These notes report only estimates from a machine-learned model of what the named methods would give, not calculations or measurements. Some random noise has been added.

Within the estimated HSE06 approximation, the neutral-pair binding energy (positive when the pair is more stable than its separate neutral parts) for Br on the N sublattice next to one Co atom in an interstitial position in wurtzite AlN takes the value -0.56 eV.
For the nearest-neighbour configuration of an interstitial Au atom and an interstitial C atom in α-Al2O3, the binding energy (energy released when two neutral defects form a neutral pair) expected from estimated HSE06 is 2.12 eV.
The entry for the nearest-neighbour pair of the Cl interstitial and an extra B atom between lattice sites in MgO (Fm-3m) (remark: all defects neutral) records the estimated HSE06 binding energy as about 7.18 eV.
The binding energy obtained with estimated HSE06 for Ta occupying one Ti site and one As atom in place of a host O atom on neighbouring sites in anatase TiO2 (remark: all defects neutral) is about 1.23 eV.
The estimated HSE06 result for the defect-pair binding energy of the first-neighbour pair formed by an interstitial Cr atom and an extra W atom between lattice sites in orthorhombic Si2N2O (remark: all defects neutral) is 2.93 eV.
With the estimated HSE06 functional, the pairwise binding energy for a complex of Bi occupying one O site and the As-on-O substitution at nearest-neighbour separation in orthorhombic Si2N2O (remark: all defects neutral) works out to 0.8 eV.
Turning to one Nb atom in an interstitial position and Mo at an interstitial site on neighbouring sites in HfO2 (P21/c), the estimated HSE06 neutral binding energy (referenced to the two isolated neutral defects, positive if pairing is favoured) amounts to 0.5 eV.
Modelling the first-neighbour pair formed by Y on the Si sublattice and substitutional H on the O site in SiO2 (P3221) with estimated HSE06, one finds that the pair dissociation energy (energy needed to split the neutral pair into isolated neutral defects) is 2.75 eV.
For interstitial Mn with one F atom in an interstitial position as its nearest neighbour in rutile TiO2, estimated HSE06 gives the pair binding energy (energy of the isolated neutral defects minus that of the neutral pair) as 3.2 eV.
With the estimated HSE06 functional, the pairwise binding energy for a pair of adjacent defects in bixbyite In2O3 comprising an extra Na atom between lattice sites and one C atom in an interstitial position (remark: all defects neutral) works out to about 0.2 eV.
[estimated HSE06] The binding energy (separated minus paired, all defects neutral) for a defect pair in bixbyite Sc2O3 with S at a site normally held by O next to Si at a site normally held by O is -0.1 eV.
With the estimated HSE06 functional, the neutral binding energy (referenced to the two isolated neutral defects, positive if pairing is favoured) for a single Mn interstitial and an extra vanadium atom between lattice sites side by side in InGaAs2 (P-4m2) works out to 2.9 eV.
At the estimated HSE06 level, the binding energy (energy released when two neutral defects form a neutral pair) for As at a site normally held by O directly beside Si substituting for Ge in GeO2 (P42/mnm) is -0.3 eV.
